Estimates from a network trained on simulations for real and hypothetical materials (not calculations).

crystal & symmetry & theory & estimated least direct gap with spin-orbit coupling [eV] \\
\hline
C$_{8}$H$_{12}$BiLi$_{2}$I$_{5}$N$_{4}$ & P$\bar{1}$ & ML-r²SCAN+rVV10 & 2.2 \\